Estimates for ideal, clean interfaces

Crystal & Method & Remark & Work of separation [J/m²] \\
\hline
YAg(111) (Pm$\bar{3}$m)/FeNi$_3$(111) (Pm$\bar{3}$m) stack & ML-estimated r2SCAN+rVV10 & - & 3.18 \\
Cmcm NiB(110) on Pmn21 Cu2CdSiS4(010) & ML-estimated r2SCAN+rVV10 & this method failed a lab check: work of separation & 1.28 \\
Im-3m Fe(110) on P42/nmc HfO2(100) & ML-estimated r2SCAN+rVV10 & this method failed a lab check: work of separation & 1.57 \\
P63/mmc Ti(10-10) on Im-3m Fe(100) & ML-estimated r2SCAN+rVV10 & - & 5.24 \\